Note: every value here is a machine-learned estimate of the named method's result; none was calculated or measured. Some random noise has been added.

For the minimum segregation energy (interface minus semiconductor interior, at the most favourable site) for Tl (hcp) on SiGe(110) with the Na interstitial at the interface (remark: an idealized interface), the surrogate r2SCAN value is about -1.4 eV.
The surrogate HSE06 result for the pair binding energy of the Co_W substitutional defect immediately neighbouring F occupying one S site in 1L-WS₂ (remark: all defects neutral) is 2.40 eV.
As for the Ag interstitial neighboring substitutional S on the Si site in zinc-blende Si0.5Ge0.5 (ordered alloy phase), the association energy (neutral pair from neutral constituents, isolated defects minus complex) with surrogate HSE06 comes out at about 1.2 eV.
Going by surrogate r2SCAN+rVV10, the separation energy per unit area (after relaxation, impurity kept on the side that minimizes the energy) for the NiAl(110)/TiO2-terminated SrTiO₃(001) (cubic perovskite type) interface after the addition of a sheet density of 6.6e14 S atoms per cm² (remark: this method failed a lab check: a work of adhesion's change between two substrates) should be 0.6 J/m2.
The predicted total vacancy-dopant binding energy for a dopant-vacancy complex of composition Zn2InV in diamond-cubic germanium (Fd-3m) (remark: all defects neutral), using surrogate HSE06, is 3.3 eV.
